# Properties predicted by machine learning for possibly hypothetical materials

crystal & symmetry & case & theory & remark & ionization potential [eV] \\
\hline
LiBa16Ag7Sc8O32 & I4/mmm & (001) surface plane, from the bulk band edges & ML-r²SCAN & - & 3.3 \\
MnV3O6 & P1 & (100) surface plane, from the bulk band edges & ML-r2SCAN+rVV10 & - & 4.1 \\
SrCaSn & Pnma & (100) surface plane, from the bulk band edges & ML-r²SCAN & - & 2.3 \\
Mg2ZnN2 & P63/mmc & (11-20) surface, from the bulk band edges & ML-r²SCAN & - & 4.4 \\
Zn4Ge2As6O23 & P-6 & (10-10) surface plane, from the bulk band edges & ML-HSE06 & - & 9.7 \\
C4H12N14O2 & P21/c & (100) surface plane, from the bulk band edges & ML-r²SCAN & - & 6.4 \\
Zn2NiW3O9F6 & P21212 & (001) surface plane, from the bulk band edges & ML-HSE06 & - & 9.7 \\
Na3Ba2NbN4 & C2/c & (001) surface plane, from the bulk band edges & ML-r²SCAN & - & 2.3 \\
Mg2SnO4 & Pbam & (041) surface, from the bulk band edges & ML-HSE06 & - & 7.4 \\
C24H32ZnN4O6 & P-1 & (011) surface, from the bulk band edges & ML-HSE06 & - & 6.1 \\
Zn7CdIn4Ag4Te16 & I-42m & (001) surface, from the bulk band edges & ML-r²SCAN & - & 5.0 \\
KBiO2 & R-3m & (10-17) surface, from the bulk band edges & ML-HSE06 & - & 4.0 \\
KMn2Sn2F9 & Pm & (10-1) surface plane, from the bulk band edges & ML-r2SCAN+U & - & 5.9 \\
CsYHf2WO9 & P-1 & (011) surface, from the bulk band edges & ML-r²SCAN & - & 6.3 \\
AgSbCO2Cl6 & P21/c & (100) surface plane, from the bulk band edges & ML-r²SCAN & - & 7.2 \\
Y2MoO5 & P42/m & (101) surface plane, from the bulk band edges & ML-HSE06 & - & 5.2 \\
RbAgO & I4/mmm & (101) surface plane, from the bulk band edges & ML-HSE06 & - & 3.6 \\
W(AsO3)(AsO4) & P3 & (0001) surface, from the bulk band edges & ML-HSE06 & - & 8.6 \\
La2AsH3 & C2/m & (11-1) surface plane, from the bulk band edges & ML-HSE06 & - & 4.2 \\
Sr2Pt3O8 & R-3m & (10-11) surface, from the bulk band edges & ML-HSE06 & - & 5.2 \\
Ba3Ir2O8 & R-3m & (0001) surface plane, from the bulk band edges & ML-r2SCAN+U & - & 3.1 \\
Ca2CdO3 & Immm & (112) surface, from the bulk band edges & ML-HSE06 & - & 5.2 \\
Tl2SmP2S7 & C2 & (20-1) surface plane, from the bulk band edges & ML-HSE06 & 4f levels left out & 6.1 \\
LiBeAl2Sb3 & P63 & (10-12) surface plane, from the bulk band edges & ML-HSE06 & - & 4.9 \\
LaCO & C2/m & (001) surface plane, from the bulk band edges & ML-HSE06 & - & 6.2 \\
Pr6Zn4Te4Se9 & P42/m & (100) surface plane, from the bulk band edges & ML-HSE06 & 4f levels left out & 5.5 \\
Ac2Mn3Cr2Ni3P10S40 & I4/mmm & (112) surface plane, from the bulk band edges & ML-r²SCAN & - & 5.8 \\
barium metaantimonate (BaSb2O6) & P-31m & (0001) surface plane, from the bulk band edges & ML-r²SCAN & - & 4.8 \\
Al2PuN3 & Cmc21 & (100) surface plane, from the bulk band edges & ML-r²SCAN & - & 3.4 \\
Sr2CuGaSe3S & P4/nmm & (101) surface plane, from the bulk band edges & ML-HSE06 & - & 5.2 \\
barium manganese tungstate (Ba2MnWO6) & P21/c & (010) surface plane, from the bulk band edges & ML-HSE06 & - & 5.8 \\
MgCO3 & Pnma & (101) surface, from the bulk band edges & ML-HSE06 & - & 8.1 \\